Estimates, from a fitted model

Columns: ML-estimated highest Γ-point phonon frequency [cm⁻¹]; ML-estimated ΔH_f [eV/atom]; ML-estimated volume per atom [Å³]; ML-estimated melting point [K]; ML-estimated compression modulus [GPa]
LaO6, 1298 -1.2 14.9 730 34.9
La2FeIrO6, 665 -2.6 12.4 2000 166
zirconium monogermanide (ZrGe), 265 -0.9 18.6 2300 130
DyZnVO, 436 -1.5 15.1 1700 122
Sr1.9Ba0.1Fe0.97Te0.89O6, 759 -2.4 12.6 1800 155
GaAs0.25P0.75 (F-43m), 374 -0.49 21 1600 83
NiCuO2, 596 -1.0 9.9 1700 148
LiTi2AgF10, 762 -3.1 13.0 720 38.4
Rb2NaAlBr6, 317 -1.8 32 760 16.4
Zn0.982Cr1.806Co0.2Al0.004O4, 685 -2.2 10.4 2300 207
Gd2Re2S7 (Fd-3m), 407 -1.3 19.9 1700 92
N3O6Te (R-3), 1697 -0.27 14.1 410 15.9
germanium diphosphide (GeP2), 427 -0.11 18.5 990 41.5
Cs2IrI6, 181 -0.9 41 810 12.2
Nb4GeS8, 442 -1.1 19.2 1600 80
AsPCu2O7, 1168 -1.6 11.7 1200 67